Approximate values: calculated results with some random noise added.

The table lists the approximate HSE06 + spin-orbit coupling ΔΦ_Bn for the B_Si defect coordinated to 2 Ge and 2 Si at site 1 in plane 1 of Si₀.₅Ge₀.₅/a-Ti₀.₃₃(Si,Ge)0.67 junction sample 2 as about 0.28 eV.
[approximate r2SCAN+rVV10] The W_sep for Im-3m Cs(100) on P6/mmm NdGa2(10-12) is 1.11 J/m².
Method: approximate PBE0; property: association energy (energy released on pairing) for (Be_Ga-Li_Ga)⁺¹ from Be_Ga⁰ + Li_Ga⁺¹; structure: a Li dopant on a Ga site next to a Be dopant on a Ga site in beta-gallium oxide (remark: the host may rearrange around Be_Ga–Li_Ga(+1)); value: about 0.6 eV.
The approximate HSE06 functional places the transition level ε(+1/0) measured from the VBM for a N interstitial next to a Si dopant on a Ga site in hexagonal gallium nitride at 1.49 eV.
For a system consisting of a La dopant on a Hf site next to a C dopant on an O site in hafnium oxide (Pca2₁), the approximate r²SCAN association energy (energy released on pairing) for (C_O-La_Hf)⁻¹ from C_O⁰ + La_Hf⁻¹ is 0.81 eV.
With the approximate r²SCAN functional, the solute–vacancy binding energy E_b (E_b > 0 for attraction) for v_Nb-mediated Mg_Nb diffusion in niobium (Im3̄m, bcc) works out to 0.3 eV.
When Al₀.₂₅Ga₀.₇₅N on (0001) GaN with Te substitution for N at the interface (2.85×10¹⁴ per cm²) is treated with approximate r²SCAN, the E_rel (N site, GaN interior, main interface site = 0) is about 0.01 eV.
The electron barrier height obtained with approximate r2SCAN+rVV10 with HSE06 band edges for Tb(101̄0) [P6₃/mmc] on Ba₂ZnO₃(001) [C2/c] (remark: this method failed a lab check: a barrier's change between two metals on one substrate; 4f levels left out) is 0.28 eV.
Modelling Cu as an interstitial at the interface of GaP on Si(001) (1.69×10¹⁴ per cm²) with approximate r²SCAN, one finds that the segregation energy relative to bulk silicon is 0.0 eV.
The approximate HSE06 prediction for the migration barrier for 3D diffusion of Pᵢ migration in yttrium oxyfluoride (R3̄m, rhombohedral, singly negative) is 1.3 eV.
